Source of all values: a machine-learned model estimating the named method's output, not calculations or measurements. Some random noise has been added.

For the segregation energy per atom (most stable interface position minus a position inside the semiconductor) for Ir2Si on Si(110) with Bi at a site normally held by Si at the interface (remark: an idealized interface), the surrogate DFT-r2SCAN value is -1.0 eV.
The table lists the surrogate DFT-r2SCAN bulk-to-interface transfer energy (dopant energy at the best interface site minus that in the semiconductor) for a single Cr interstitial at the LaGe/SiGe(001) interface (remark: an idealized interface) as -1.8 eV.
The table lists the surrogate DFT-r2SCAN segregation energy (dopant energy at the best interface site minus that inside the semiconductor) for an interface between Zr3Si2 (U3Si2 type) and Ge(110) containing interstitial Mo (remark: an idealized interface) as -2.9 eV.
The surrogate DFT-r2SCAN minimum segregation energy (interface minus semiconductor interior, at the most favourable site) for interstitial N placed at the amorphous Hf0.9Si0.1O1.45N0.36-on-SiGe(001) interface (remark: an idealized interface; a learned potential made the glass) is -1.7 eV.
Result for the Mn interstitial at the junction of Mo (bcc) and Si(111) (remark: an idealized interface), surrogate DFT-r2SCAN level, segregation energy (minimum dopant energy over interface sites minus its energy within the semiconductor): -1.9 eV.
For a system consisting of Te occupying one Si site in the interfacial region of Ir2Si/Si(111) (remark: an idealized interface), the surrogate DFT-r2SCAN interfacial segregation energy (energy at the preferred interface site, taking the semiconductor interior as zero) is -1.92 eV.
